Task: estimate the ML-r²SCAN result for Ac₂H₂TeSe [Pm, No. 6] (remark: without LO-TO splitting).
Answer: highest zone-center phonon frequency 923 cm⁻¹

Q: What does ML-r2SCAN+rVV10 give for SnSb3Te2 [P-3m1] (remark: without LO-TO splitting)?
A: The highest zone-center phonon frequency is 159 cm⁻¹.

Task: estimate the ML-r2SCAN+U result for Gd2Mn2O7 [Fd-3m] (remark: without LO-TO splitting).
Answer: highest zone-center phonon frequency 682 cm⁻¹

Q: What does ML-r²SCAN give for Sr₃Ge₃BiOF₁₉ [P1, No. 1] (remark: without LO-TO splitting)?
A: The highest zone-center phonon frequency is 715 cm⁻¹.

Task: estimate the ML-r²SCAN result for OsAg₃Br₂F₆ [C2/m, No. 12] (remark: without LO-TO splitting).
Answer: highest zone-center phonon frequency 572 cm⁻¹

Q: What does ML-HSE06 give for ZrSrY₂Se₆ [Ibca, No. 73] (remark: without LO-TO splitting)?
A: The highest zone-center phonon frequency is 235 cm⁻¹.

Q: What does ML-r²SCAN give for VLiO₃ [P2₁/m, No. 11] (remark: without LO-TO splitting)?
A: The highest zone-center phonon frequency is 980 cm⁻¹.

Task: estimate the ML-r²SCAN result for CaSi₂B₂O₈ [Pnma, No. 62] (remark: without LO-TO splitting).
Answer: highest zone-center phonon frequency 1263 cm⁻¹